Estimates for ideal, clean interfaces

When the hexagonal lithium phosphide (0001)/trigonal SrZn$_2$P$_2$(0001) interface is calculated with ML-predicted r2SCAN+rVV10, the work per unit area to separate the interface into two free surfaces is 1.5 J/m².